CsBi4Mg2O4F9 [Cmc2_1] | ML-HSE06 | predicted bandgap: 4.46 eV
Tl2MoSe4 [C2] | ML-HSEsol | predicted bandgap: 1.36 eV
Y8CoAl7W8O48 [P1] | ML-HSE06 | predicted bandgap: 3.63 eV
TlHC5O4S2 [P3m1] | ML-HSE06 | predicted bandgap: 3.25 eV
KZnAlAs2 [P3m1] | ML-HSE06 | predicted bandgap: 1.26 eV
Ho3TaO7 [C222_1] | ML-HSE06 (remark: 4f levels left out) | predicted bandgap: 5.12 eV
RaAc6Sc3In3Sb2O24 [I-4] | ML-HSE06 | predicted bandgap: 4.62 eV
CaAgScS3 [Cmcm] | ML-GW (G0W0 from HSE06) | predicted bandgap: 2.71 eV
C32H32Ti2O3 [P-42m] | ML-HSE06 | predicted bandgap: 3.54 eV
Rb18BiP5 [P-6m2] | ML-HSE06 | predicted bandgap: 0.36 eV
RbBa(SO4)F [Pna2_1] | ML-HSE06 | predicted bandgap: 7.34 eV
Mn5Fe2O8 [P1] | ML-GW (G0W0 from r²SCAN) | predicted bandgap: 1.39 eV
Cd16PdTe16 [R3m] | ML-HSE06 | predicted bandgap: 0.99 eV
Li2ZnF4 [C2/m] | ML-G0W0 with spin-orbit coupling | predicted bandgap: 10.19 eV
LiCu3O(SO4)2Cl [Pnma] | ML-HSE06 | predicted bandgap: 3.57 eV
Na2Se [Pnma] | ML-GW (G0W0 from HSE06) | predicted bandgap: 3.99 eV